Machine-learning estimates, not calculations

ML-r²SCAN run on 4H-silicon carbide, Zrᵢ migration, 1+ charge state finished: migration barrier = 2.24 eV